Neither calculated nor measured, every value below is a machine-learned model's estimate of what the named method would find. Some random noise has been added.

Going by ML-predicted r²SCAN, the segregation energy (best interface site versus semiconductor bulk, negative values favour pile-up) for the B_i defect at the plane of contact between Mo3Si and SiGe(110) (remark: an idealized interface) should be about -2.5 eV.
The segregation energy (dopant energy at the best interface site minus that inside the semiconductor) that ML-predicted r²SCAN assigns to germanium on a host lattice site in the interfacial region of Nb/Si(110) (remark: an idealized interface) is about -0.27 eV.
At the ML-predicted r²SCAN level, the interfacial dopant segregation energy for an interstitial aluminum atom located at the Si(001)/TaRh3 boundary (remark: an idealized interface) is -2.4 eV.
Note on boron on a host lattice site at the buried interface of NbAu2 (relaxed from COD 1510446)-covered Si(111) (remark: an idealized interface): segregation energy (energy change on moving the dopant from inside the semiconductor to its most stable interface site) with ML-predicted r²SCAN is -1.1 eV.
Method: ML-predicted r²SCAN; property: energy of segregation (dopant at the optimal interface site minus dopant in the semiconductor); structure: the H_i defect at the buried interface of ZrH-covered Si(110) (remark: an idealized interface); value: -1.46 eV.
Within ML-predicted r²SCAN, the bulk-to-interface segregation energy for a single tellurium atom replacing Si at the interface of Si(110) with an overlayer of Mg (remark: an idealized interface) comes to -1.9 eV.
For the C_i defect at the interface that Si(111) forms with Rh2Si (remark: an idealized interface), ML-predicted r²SCAN gives the segregation energy (dopant energy at the best interface site minus that inside the semiconductor) as -1.8 eV.
Our ML-predicted r²SCAN estimate of the dopant segregation energy (best interface site relative to the semiconductor interior, negative if the interface is preferred) for the Ni2Ge (Co2Si type)/Ge(001) interface with a substitutional sulfur atom (remark: an idealized interface) is -2.51 eV.
Checked the ML-predicted r²SCAN segregation energy (negative when the best interface site is more stable than a site inside the semiconductor) for the sodium interstitial where VSi2 (CrSi2 type) meets Ge(001) (remark: an idealized interface) and got -1.3 eV.
The ML-predicted r²SCAN number for the segregation energy (final minus initial energy as the dopant leaves the semiconductor interior for the best interface site) of magnesium on a host lattice site sitting between the ZrC film and the Si(110) surface (remark: an idealized interface) is -2.94 eV.
If ML-predicted r²SCAN is used for an interstitial zinc atom located at the Si3Ge(001)/a-Sc2O3 boundary (remark: an idealized interface; a learned potential made the glass), the resulting interface segregation energy (lowest-energy interface site minus semiconductor bulk site) is about -1.27 eV.
